Values estimated by a neural network for known or invented materials (not simulated directly):

| Formula | Symmetry | Functional | Predicted bandgap [eV] |
|---|---|---|---|
| hexagonal Ge₂BO₄N | #176 | ML-DFT-HSE06 | 5.25 |
| monoclinic Cs₂FeB₂P₂Ru | #4 | ML-DFT-HSE06 | 0.10 |
| rhombohedral KTh₂(PO₄)₃ | #167 | ML-DFT-HSE06 | 6.99 |
| triclinic C₁₈H₂₄F₁₂N₈NiP₂ | #2 | ML-DFT-HSE06 | 4.28 |